{"compound": "LiZnAlS3", "space_group": "Cm", "method": "ML-r²SCAN", "constant-volume specific heat capacity at 298 K [kJ/(kg K)]": 0.659}
{"compound": "O9 Ti2 Zn3 Zr1", "space_group": "Cm", "method": "ML-r²SCAN", "constant-volume specific heat capacity at 298 K [kJ/(kg K)]": 0.552}
{"compound": "Cs18 Ga2 In1 Sb9", "space_group": "P63mc", "method": "ML-r2SCAN+rVV10", "constant-volume specific heat capacity at 298 K [kJ/(kg K)]": 0.195}
{"compound": "Cu3 In4 Ti1 Y1", "space_group": "P4/mmm", "method": "ML-r²SCAN", "constant-volume specific heat capacity at 298 K [kJ/(kg K)]": 0.273}
{"compound": "Ba2 O6 Pa1 Rb3", "space_group": "P1", "method": "ML-r²SCAN", "constant-volume specific heat capacity at 298 K [kJ/(kg K)]": 0.319}
{"compound": "cesium hexabromotellurate", "space_group": "Fm-3m", "method": "ML-r2SCAN+rVV10", "constant-volume specific heat capacity at 298 K [kJ/(kg K)]": 0.253}
{"compound": "He1 Si1", "space_group": "Fd-3m", "method": "ML-r²SCAN", "constant-volume specific heat capacity at 298 K [kJ/(kg K)]": 0.800}
{"compound": "Ge2 Ni1 O5", "space_group": "I-4", "method": "ML-r2SCAN+U", "constant-volume specific heat capacity at 298 K [kJ/(kg K)]": 0.504}